Values estimated by a neural network:

Li6MoO6 (space group R-3), Li and Mo on each other's sites, charge: 0 by ML-r²SCAN -> formation energy of a close antisite pair 3.44 eV
rhombohedral BiAlO₃(11-20) covered by body-centered cubic V(100) by ML-r2SCAN+rVV10 with HSE06 band edges (remark: this method failed a lab check) -> electron barrier height 0.78 eV
low-BaSi₂O₅(100)/tetragonal Y₂Ge₂O₇(001) interface by ML-r2SCAN+rVV10 with HSE06 band edges -> ΔEv (film relative to the substrate) 0.01 eV
Tl₄Sn₅S₁₂ (space group P-1), Cr-for-S substitution, at the defect's most favorable μ limit by ML-r2SCAN+rVV10 with HSE06 band edges (remark: further charges may be stable) -> defect formation enthalpy with the Fermi energy at midgap 2.57 eV
C3H6Br4TiN2O (space group P21/c) by ML-r2SCAN+rVV10 -> E_f -0.66 eV/atom
Ta8NbV3B12O48 (space group I41/amd) by ML-r²SCAN -> E_f -2.82 eV/atom
a-Si₀.₆₉Ta₀.₃₁OxNy (N/(N+O) = 0.18) by ML-HSE06 (remark: a learned potential made the glass) -> estimated bandgap with tail states 3.64 eV
Hf3Zn3Si2O13 (space group C2/c) by ML-r2SCANh -> ε_inf 3.55